{"compound": "GaSi3/a-HfSiO4 stack", "method": "ML-DFT (r2SCAN)", "remark": "a learned potential made the glass; this method failed a lab check", "effective work function [eV]": 4.12}
{"compound": "CuTi/a-HfO2 stack, with 2 O/nm² at the interface", "method": "ML-DFT (r2SCAN)", "remark": "a learned potential made the glass; this method failed a lab check", "effective work function [eV]": 3.74}